Surrogate-model predictions

lanthanum monosulfide (100) [Fm-3m]/La2BiO2(101) [I4/mmm] interface by surrogate r2SCAN+rVV10 → work per unit area to separate the interface into two free surfaces 1.2 J/m²
interface between AgMg(110) and lithium aluminate (100) by surrogate r2SCAN+rVV10 (remark: this method failed a lab check: a work of adhesion's change between two substrates) → reversible work per unit area to separate the interface into two free surfaces 0.5 J/m²
rhodium monotelluride (10-10) [P6_3/mmc]/indium phosphide (110) [F-43m] interface by surrogate r2SCAN+rVV10 (remark: this method failed a lab check: work of separation) → work per unit area to separate the interface into two free surfaces 1.3 J/m²
platinum diselenide (0001) [P-3m1]/strontium nitride iodide (10-14) [R-3m] interface by surrogate r2SCAN+rVV10 (remark: this method failed a lab check: work of separation) → work per unit area to separate the interface into two free surfaces 0.5 J/m²
Fd-3m Si(110) on I-42d MgSiAs2(100) by surrogate r2SCAN+rVV10 → work per unit area to separate the interface into two free surfaces 1.7 J/m²
I4/mcm Mo5Si3(110) on R-3m BaNiF6(10-10) by surrogate r2SCAN+rVV10 (remark: this method failed a lab check: work of separation) → work per unit area to separate the interface into two free surfaces 2.7 J/m²
gadolinium stannate (110) [Fd-3m]/aluminum antimonide (110) [F-43m] interface by surrogate r2SCAN+rVV10 → work per unit area to separate the interface into two free surfaces 0.9 J/m²
interface between vanadium(110) and WSi-terminated pentatungsten trisilicide (110) by surrogate r2SCAN+rVV10 (remark: this method has passed no lab check, and failed one on pairs that react) → reversible work per unit area to separate the interface into two free surfaces 5.4 J/m²
interface between titanium(0001) and dimolybdenum nitride (101) by surrogate r2SCAN+rVV10 (remark: this method has passed no lab check, and failed one on pairs that react) → reversible work per unit area to separate the interface into two free surfaces 5.6 J/m²
pentatitanium trisilicide (10-10) [P6_3/mcm]/scandium aluminate (100) [Pnma] interface by surrogate r2SCAN+rVV10 (remark: this method failed a lab check: work of separation) → work per unit area to separate the interface into two free surfaces 2.6 J/m²
beryllium aluminate (010) [Pnma]/Rb2CaH4(001) [I4/mmm] interface by surrogate r2SCAN+rVV10 → work per unit area to separate the interface into two free surfaces 1 J/m²
zirconia(100) [P4_2/nmc]/Sr3GeO(001) [Pnma] interface by surrogate r2SCAN+rVV10 → work per unit area to separate the interface into two free surfaces 1.2 J/m²
Pm-3n Nb3Au(100) on R-3m SrSn2As2(0001) by surrogate r2SCAN+rVV10 → work per unit area to separate the interface into two free surfaces 2.1 J/m²
magnesium diboride (10-11) [P6/mmm]/CoGa3(111) [P4_2/mnm] interface by surrogate r2SCAN+rVV10 → work per unit area to separate the interface into two free surfaces 2 J/m²
interface between gallium(010) and lead tungstate (101) by surrogate r2SCAN+rVV10 (remark: this method failed a lab check: a work of adhesion's change between two substrates) → reversible work per unit area to separate the interface into two free surfaces 0.5 J/m²
interface between gold(111) and tungsten disilicide (110) by surrogate r2SCAN+rVV10 (remark: this method has passed no lab check, and failed one on pairs that react) → reversible work per unit area to separate the interface into two free surfaces 2.6 J/m²
hafnium monosilicide (110) [Pnma]/ErNiSb(110) [F-43m] interface by surrogate r2SCAN+rVV10 (remark: this method failed a lab check: work of separation) → work per unit area to separate the interface into two free surfaces 2.3 J/m²
beryllium oxide (10-10) [P6_3mc]/sodium iodide (100) [Fm-3m] interface by surrogate r2SCAN+rVV10 → work per unit area to separate the interface into two free surfaces 0.6 J/m²
I41/amd ThCl4(101) on Pnma BeAl2O4(100) by surrogate r2SCAN+rVV10 → work per unit area to separate the interface into two free surfaces 0.9 J/m²
Ti5Se4(100) [I4/m]/NbGa3(001) [I4/mmm] interface by surrogate r2SCAN+rVV10 → work per unit area to separate the interface into two free surfaces 1.2 J/m²
thorium mononitride (110) [Fm-3m]/yttrium fluoride (010) [Pnma] interface by surrogate r2SCAN+rVV10 (remark: this method failed a lab check: work of separation) → work per unit area to separate the interface into two free surfaces 0.9 J/m²
tin telluride (100) [Fm-3m]/BaAgP(10-10) [P6_3/mmc] interface by surrogate r2SCAN+rVV10 → work per unit area to separate the interface into two free surfaces 0.9 J/m²
copper(II) sulfide (0001) [P6_3/mmc]/dicobalt boride (101) [I4/mcm] interface by surrogate r2SCAN+rVV10 → work per unit area to separate the interface into two free surfaces 2.5 J/m²
SrZnF4(001) [I4_1/a]/Bi2TeO5(100) [Aem2] interface by surrogate r2SCAN+rVV10 → work per unit area to separate the interface into two free surfaces 0.6 J/m²